Estimates for ideal, clean interfaces

* ZrTe(10-10) on TbMg(100): ML-r²SCAN+rVV10 ideal work of separation 2.11 J/m²
* NiAl(110) on Nb$_3$Si$_2$(110): ML-r²SCAN+rVV10 ideal work of separation 3.61 J/m²
* SiO$_2$(100) (P4$_1$2$_1$2) on MgWO$_4$(010): ML-r²SCAN+rVV10 ideal work of separation 1.81 J/m²
* TiSb$_2$(112) on CuAu$_3$(111): ML-r²SCAN+rVV10 ideal work of separation 1.95 J/m²